Learned estimates of DFT results for real and hypothetical materials (not calculations)

Calculations on the (001) YScNi2Bi2 surface (space group Pm, No. 6) (from the bulk band edges) with ML-HSE06 hybrid DFT yield an IP of 3.5 eV. With ML-r2SCAN with HSE06 band edges, we obtain for C_N in Ga3AlN4 (space group Cm, No. 8) (in the growth that favours it most) (remark: further charges may be stable) a defect formation energy at mid-gap of 2.0 eV.